Estimates, from a fitted model

Columns: ML-estimated band-gap energy [eV]; ML-estimated indentation hardness [GPa]; ML-estimated bulk modulus B [gigapascals]
K2Nb15O32 | 0.60 10.8 157
Ga1.8Sn0.2O3 | 4.80 11.5 179
FeBr0.3I1.7 | 4.41 1.06 18.1
Sm1.8Eu0.2CuO4 | 1.83 7.8 145
NbSnHoO6 | 3.96 7.9 167
CdGa1.92B0.08O4 | 3.57 8.7 168
In0.1Ga0.9As | 1.26 6.1 72
SiSe | 1.38 2.38 27.1
Fe3PdP8 (P2/m) | 0.29 11.5 162
NNa2 | 0.75 1.64 30.5
Al1.68As0.32S0.3 | 1.37 3.57 71
Cu2Zn0.25Cd0.75GeS4 | 2.01 3.36 78
Zn1.15Cd1.85P2 | 0.91 2.57 67
Cr2BeSe4 (Fd-3m) | 1.26 4.29 80
VO2F | 2.34 4.49 31.5
MnKRbS2 | 2.86 0.99 25.6